Estimates only: a machine-learned model predicted what each named method would give, and no value below is a calculation or measurement. Some random noise has been added.

Note that the ML-estimated HSE binding energy E_b for neutral defects (positive if bound) for the complex formed by Ta on the Al site and an Al vacancy in B3 AlAs is about 2.09 eV.
With ML-estimated HSE, the binding energy (positive if they attract) (between neutral defects) for sulfur on the phosphorus site neighboring silicon on the indium site in InP is 0.1 eV.
With exchange and correlation described by ML-estimated HSE, the pairing energy (energy released on pairing) for neutral defects for the Sn-Ti pair (Sn_{In}–Ti_{i}) in ZB InP is about 0.1 eV.
Here the binding energy (positive if they attract) (between neutral defects) for the Ru$_{\mathrm{Ti}}$-Si$_{\mathrm{O}}$ associate in rutile O$_2$Ti is given by ML-estimated HSE as 1.6 eV.
Property: binding energy Eb (neutral defects, isolated defects minus complex); system: Zn-site Ni paired with S-site Te (Ni_Zn–Te_S) in zinc-blende ZnS (#216); ML-estimated HSE value: 0.6 eV.
As for a pair made of a substitutional Mn dopant and a substitutional In dopant in diamond (C), the pair binding energy (isolated defects minus complex) for neutral defects with ML-estimated HSE comes out at 2.6 eV.
Evaluating the binding energy (positive if they attract) (between neutral defects) for the V(O)-Mo(i) complex in rhombohedral LAO with ML-estimated HSE gives 3.1 eV.
For a system consisting of a complex of a Mn interstitial defect and a Bi dopant on a B site in zinc-blende BAs, the ML-estimated HSE pair binding energy (> 0 is attractive) for neutral pair from neutral constituents is 0.38 eV.
In ML-estimated HSE, the binding energy (positive = bound) for neutral pair from neutral constituents associated with a Cu dopant on a Ge site neighboring a Se dopant on an O site (CuGe–SeO) in α-quartz GeO2 is about 1.77 eV.
Based on ML-estimated HSE, the binding energy (positive if they attract) (between neutral defects) for a C interstitial neighboring a Ni interstitial (C_i–Ni_i) in cassiterite (SnO2) is estimated at 1.95 eV.
Based on ML-estimated HSE, the complex binding energy for neutral defects (positive if bound) for a substitutional bromine impurity at the oxygen site adjacent to a sodium interstitial in ZnO is estimated at -0.42 eV.
Note on a nearest-neighbor Zr$_{La}$–O$_{i}$ pair in hexagonal La$_2$O$_3$: binding energy E$_b$ (neutral pair from neutral constituents, positive means attraction) with ML-estimated HSE is 3.8 eV.
[ML-estimated HSE] The pair binding energy (neutral defects, positive = bound) for interstitial C next to interstitial Cr in zinc-blende AlAs (F-43m) is 3.28 eV.
Applied to Ta on Cu's site next to interstitial Mn in Cu2O (Pn-3m), ML-estimated HSE gives the E_bind (positive means attraction) for neutral pair from neutral constituents as 2.9 eV.
